Machine-learning estimates, not calculations

Within surrogate HSE06, the P_Te-Sn_Cd pair in zinc-blende CdTe (remark: shallow levels aren't counted) is found to have a transition level above valence band (+1/-1) of 1.2 eV. The Be_Zr substitutional defect and the As_O substitutional defect side by side in HfZrO4 in Pc (an ordered alloy) was studied in estimated HSE06 (remark: shallow levels aren't counted), where its ε(+3/+1) above the valence band maximum equals 2.42 eV. Na on Ga's site next to interstitial H in ZB GaAs was studied in ML-estimated HSE06 (remark: shallow levels aren't counted), where its position of the 0/-1 level above the VBM equals 0.07 eV. The Pt_Si-Co_i pair in silicon was studied in ML-predicted HSE06 (remark: shallow levels aren't counted), where its transition level above valence band (0/-1) equals 0.86 eV. Within ML-predicted HSE06, an extra, interstitial Ni atom beside a missing Si atom in zinc-blende SiGe (an ordered alloy) (remark: shallow levels aren't counted) is found to have an energy of the -1/-2 transition above the valence band top of 0.69 eV. Within surrogate HSE06, one Cl atom in place of a host C atom in the first coordination shell of substitutional Zr on the C site in 3C-SiC (remark: shallow levels aren't counted) is found to have an energy of the +2/+1 transition above the valence band top of 1.63 eV. A complex of a N_O substitution and strontium substituting for aluminum in θ-Al2O3 was studied in ML-estimated HSE06 (remark: shallow levels aren't counted), where its energy of the -1/-2 transition above the valence band top equals 3.75 eV. O occupying one N site paired with a single P atom replacing Al at nearest-neighbour distance in 2H-AlN was studied in ML-estimated HSE06 (remark: shallow levels aren't counted), where its transition level above valence band (-1/-3) equals 5.32 eV. The first-neighbour pair formed by a single F atom replacing N and the Ga_i defect in wurtzite GaN was studied in ML-HSE06 (remark: shallow levels aren't counted), where its transition level above valence band (0/-1) equals 3.1 eV. A nearest-neighbor pair of Sb replacing a Sc atom and a Cd atom occupying a Sc site in bixbyite Sc2O3 was studied in estimated HSE06 (remark: shallow levels aren't counted), where its transition level above valence band (-1/-3) equals 5.3 eV. Within ML-HSE06, a nearest-neighbor pair of a Ni interstitial and substitutional Sc on the Zn sublattice in wurtzite ZnO in P63mc (remark: shallow levels aren't counted) is found to have a (+2/+1) level measured from the valence band maximum of 1.65 eV. A complex of a Ta_Ga substitution and a Zn_Ga substitution in In0.5Ga0.5As, with In and Ga in alternate (001) planes (the real alloy is mostly random) was studied in ML-HSE06 (remark: shallow levels aren't counted), where its ε(+1/0) above the valence band maximum equals 0.63 eV. A nearest-neighbor pair of interstitial H and substitutional Mo on the Hf sublattice in monoclinic HfO2 was studied in surrogate HSE06 (remark: shallow levels aren't counted), where its +2/+1 ionization level above the VBM equals 2.99 eV. Mo occupying one Ga site and interstitial O side by side in monoclinic Ga2O3 was studied in ML-predicted HSE06 (remark: shallow levels aren't counted), where its location of ε(0/-1) above the valence band edge equals 3.08 eV. Mg substituting for Sn in the first coordination shell of the Mg_Sn substitutional defect in rutile SnO2 in P42/mnm was studied in surrogate HSE06 (remark: shallow levels aren't counted), where its position of the 0/-1 level above the VBM equals 1.13 eV. The V_Te-O_i complex in ZnTe in F-43m was studied in estimated HSE06 (remark: shallow levels aren't counted), where its thermodynamic +2/0 level above the valence band equals 0.93 eV.